Estimates, from a fitted model

For each compound: ML-estimated volume resistivity [microhm-centimetres]; ML-estimated volume per atom [Å³ per atom]; ML-estimated polycrystalline bulk modulus [GPa]; ML-estimated θ_D [K]
Hf4N | 50, 18.1, 150, 270
BaAs2Ir2 | 75, 21, 83, 240
CeIn3Ni | 48.0, 22, 74, 220
Fe2HoSi2 | 90, 15.1, 136, 420
Fe2Co3B (space group P-3m1) | 34.2, 10.4, 223, 470
MoSe | 220, 19.8, 52, 220
YbNiAsS | 184, 17.1, 96, 260
tetragonal B2PRh5 (space group I4/mcm, tetragonal) | 80, 11.6, 239, 330
Ni4P | 50, 10.9, 197, 370
Gd0.3Ho2.7Ni2B2N2.92 | 70, 12.2, 178, 400
Zr2Re2Ga3 | 147, 16.9, 169, 320
Fe2Si5Ta4 | 117, 13.9, 218, 450
Au2Pb0.9225Sn0.0285 | 39.9, 21, 95, 140
Ce5Pd2Y6 | 147, 30, 39.2, 170
CaCr2P2 (space group I4/mmm) | 49.4, 16.3, 80, 380
LuTbGe | 120, 24, 74, 260